Formula, Space group, Case, Method, Remark, Result
AuSSe, No. 29, -, ML-r²SCAN+rVV10, -, effective hole mass 0.85 m0
CsRbSnSe2S, C2/m, Tl on Cs's site, ML-HSE06 hybrid DFT, further charges may be stable, donor level (0/+1) above Ev 0.67 eV
Sr2Y3Sb3O14, No. 166, -, ML-r2SCAN meta-GGA, without LO-TO splitting, top zone-centre optical mode 788 cm^-1
C4H8Cl2O, No. 15, (100) face, ML-r2SCAN meta-GGA, -, E_vac − E_VBM 6.14 eV
β-AlGaO3/β-Al0.75In0.5Ga0.75O3 on β-Al0.5In0.5GaO3(010), -, -, an ML model of a dielectric-dependent hybrid with spin–orbit coupling, this method failed a lab check, hole barrier from β-AlGaO3 into β-Al0.75In0.5Ga0.75O3 0.00 eV
NaSbO3/CaHf0.25Ti0.75O3 on SrTiO3(001), -, -, an ML model of a dielectric-dependent hybrid with spin–orbit coupling, this method failed a lab check, hole barrier from NaSbO3 into CaHf0.25Ti0.75O3 -0.82 eV
Na2ZnSnS4, I-42m, at 300 K, ML-r2SCAN meta-GGA, -, phonon thermal conductivity of the isotopically pure crystal 1.83 W m⁻¹ K⁻¹
CaMgSn2O6, No. 137, -, ML-r²SCAN+U, -, CBM effective mass 0.32 m0